Estimates for ideal, clean interfaces

Within ML-predicted r2SCAN+rVV10, Nb5N6(10-12) [P6_3/mcm]/Th(100) [Fm-3m] is found to have a work of separation of 3.02 J/m². Within ML-predicted r2SCAN+rVV10, Fd-3m ZrMo2(111) on P4/mcc NbTe4(111) is found to have a work of separation of 3.2 J/m². ThS2(100) [Pnma]/La2O2Te(103) [I4/mmm] was studied in ML-predicted r2SCAN+rVV10, where its work of separation equals 0.91 J/m². Within ML-predicted r2SCAN+rVV10, CaSnO3(001) [Pnma]/ZnSnP2(100) [I-42d] is found to have a work of separation of 0.96 J/m². CoPt(001) [P4/mmm]/Ta2B(101) [I4/mcm] was studied in ML-predicted r2SCAN+rVV10, where its work of separation equals 4.67 J/m². TaN(100) [Fm-3m]/BaAu2O4(101) [I4_1/a] was studied in ML-predicted r2SCAN+rVV10 (remark: this method failed a lab check: work of separation), where its work of separation equals 1.81 J/m². P6222 TaGe2(10-10) on Fm-3m SrF2(110) was studied in ML-predicted r2SCAN+rVV10 (remark: this method failed a lab check: work of separation), where its work of separation equals 0.95 J/m². Within ML-predicted r2SCAN+rVV10, W(100) [Im-3m]/Cu2CdSiS4(110) [Pmn2_1] (remark: this method failed a lab check: work of separation) is found to have a work of separation of 2.63 J/m².